Surrogate-model predictions (not first-principles results).

Calculations on a (001)-oriented surface of KTl(SH)₂ [#87] with ML-RPBE yield a ΔE_H (RPBE) of 1.1 eV.